Machine-learning estimates for possibly hypothetical materials (not calculations):

ML-r²SCAN predicts that ordered Li3Al1.5In1.5P4S11 in P2 has a static permittivity of 13.
ML-r2SCAN and r2SCAN+rVV10 predicts that DyTe2Tl in R-3m has a static permittivity of 20.
ML-HSE06 gives AsCa2O6V in Cmc21 a static permittivity of 10.
ML-r²SCAN predicts that At2CuGeLi2Sr in C2 has a static permittivity of 15.
ML-r2SCAN+U predicts that FeIn7O28V8 in P1 has a static permittivity of 15.
ML-r²SCAN predicts that BiO4Ta in I41/a has a static permittivity of 59.
ML-r2SCAN and r2SCAN+rVV10 gives F4H4NSc in P42/mbc a static permittivity of 7.
ML-B3LYP predicts that MgO4W in I41/a has a static permittivity of 16.